# Output of a DFT surrogate (not calculations)

Task: estimate the ML-r2SCAN+rVV10 result for monoclinic NbSe$_{3}$Br in C2/m, #12.
Answer: predicted band gap 0.57 eV

Task: estimate the ML-r²SCAN result for trigonal Ag$_{2}$Ni$_{10}$Sc$_{12}$Zr$_{4}$Mg in P3m1, #156.
Answer: predicted band gap 0.00 eV

Q: What does ML-r2SCAN+D4 give for trigonal NpCdI$_{6}$ in P$\bar{3}$1m, #162?
A: The predicted band gap is 1.12 eV.

Task: estimate the ML-r2SCAN+rVV10 result for cubic Rh$_{2}$MgSi in Fm$\bar{3}$m, #225.
Answer: predicted band gap 0.00 eV